Output of a DFT surrogate for materials that may not exist (not simulated directly)

* amorphous Al0.51La0.28Mg0.21O0.93N0.31: ML-r²SCAN+rVV10 (remark: a learned potential made the glass) Young's modulus (Y) 115 GPa
* amorphous La0.74Zr0.14Ta0.12O1.067N0.415: ML-r²SCAN+rVV10 (remark: a learned potential made the glass) Young's modulus (Y) 83 GPa
* amorphous Ni40Ti36Nb24 oxide: ML-r²SCAN+rVV10 (remark: a learned potential made the glass) Young's modulus (Y) 105 GPa
* amorphous W53Ti30Fe17: ML-r2SCAN (remark: a learned potential made the glass; the modulus is about 15% above a fully relaxed glass's) Young's modulus (Y) 151 GPa
* amorphous Sn55Si31Ga14 oxide: ML-r²SCAN+rVV10 (remark: a learned potential made the glass) Young's modulus (Y) 96 GPa
* amorphous Hf0.7Sc0.18Al0.12O0.758N0.728: ML-r²SCAN+rVV10 (remark: a learned potential made the glass) Young's modulus (Y) 161 GPa
* amorphous W18Te22S60: ML-r²SCAN+rVV10 (remark: a learned potential made the glass) Young's modulus (Y) 23 GPa
* amorphous Hf0.71Mg0.15Al0.14O0.89N0.593: ML-r²SCAN+rVV10 (remark: a learned potential made the glass) Young's modulus (Y) 159 GPa